README: all listed values are machine-learned estimates of what the stated method would give and should not be cited as calculations or measurements. Some random noise has been added.

The surrogate r2SCAN segregation energy (energy change on moving the dopant from inside the semiconductor to its most stable interface site) for interstitial vanadium at the interface of PdTe (relaxed from COD 1538227) on Si(111) (remark: an idealized interface) is -1.7 eV.
For a dopant-vacancy complex of composition CInV in Ge (Fd-3m) (remark: all defects neutral), the total cluster binding energy expected from surrogate HSE06 is 1.4 eV.
Result for a complex of one C atom in an interstitial position and a single vanadium atom replacing Ge at nearest-neighbour separation in GeO2 (P42/mnm), surrogate HSE06 level, binding energy (energy released when two neutral defects form a neutral pair): 1.6 eV.
The surrogate r2SCAN data give the interfacial work of separation (both surfaces relaxed, impurity retained by the one that binds it more strongly) for Ag(111) in contact with W5Si3-type Mo5Si3(101) across an interface containing Cl at 8.7 atoms per nm² (remark: not checked against measurements) as 0.6 J/m2.
Our surrogate r2SCAN+rVV10 estimate of the relaxed film-substrate work of separation for Fe(110) bonded to delafossite-type PdCoO2(01-12) with O impurities at 1.0e15 cm⁻² in between (remark: this method has passed no lab check, and failed one on pairs that react) is 1.0 J/m2.
Estimated pairwise binding energy for Mn occupying one W site and C at a site normally held by Se side by side in monolayer WSe2 (remark: all defects neutral) (surrogate HSE06): about 1.2 eV.
Using surrogate HSE06, we find that the defect-pair binding energy for the first-neighbour pair formed by one Sc atom in an interstitial position and the Li interstitial in C (Fd-3m) (remark: all defects neutral) is 3.1 eV.
The predicted segregation energy (minimum dopant energy over interface sites minus its energy within the semiconductor) for an extra O atom between lattice sites at the interface of Si(110) with an overlayer of ScRh3 (remark: an idealized interface), using surrogate r2SCAN, is about -0.43 eV.
Within surrogate r2SCAN, the relaxed interfacial work of separation for ZnO(10-10) (wurtzite structure) covered first with Cr at a dose of 6.0e14 cm^-2 and then with Li(110) (remark: not checked against measurements) comes to about 1.85 J/m2.
This section concerns RuAl(110) bonded to ZrO2(111) (baddeleyite structure) with 0.62 ML of S in between (remark: not checked against measurements), whose relaxed work of adhesion in surrogate r2SCAN is 0.3 J/m2.
Method: surrogate r2SCAN; property: relaxed interfacial work of separation; structure: Pd(001) bonded to NbN(001) (rock salt structure) with 10.3 atoms of Si per square nanometre in between (remark: not checked against measurements); value: about 1.72 J/m².
The surrogate HSE06 prediction for the pair binding energy (energy of the isolated neutral defects minus that of the neutral pair) of a complex of substitutional Cu on the Ge site and one Zr atom in an interstitial position at nearest-neighbour separation in quartz-type GeO2 is 6.76 eV.
With exchange and correlation described by surrogate r2SCAN+rVV10, the work of separation (relaxed separated slabs minus the joined interface, per unit area, with the impurity on its preferred side) for the Ni(001)/Pd-ended delafossite-type PdCoO2(0001) junction incorporating C impurities at 6.3e14 cm⁻² (remark: this method has passed no lab check, and failed one on pairs that react) is about 4.6 J/m2.
Based on surrogate HSE06, the pairwise binding energy for ZnS containing N on the S sublattice and the B_Zn substitutional defect as nearest neighbours (remark: all defects neutral) is estimated at 3.8 eV.
The surrogate HSE06 number for the neutral-state binding energy of the Pt interstitial immediately neighbouring an extra Mn atom between lattice sites in SiGe, ordered as zinc blende (the real alloy is random) is 1.2 eV.
Question: For SiGe, ordered as zinc blende (the real alloy is random) containing Cr occupying one Si site and interstitial Al as nearest neighbours, what is the neutral-state binding energy in surrogate HSE06? Answer: about 2.60 eV.
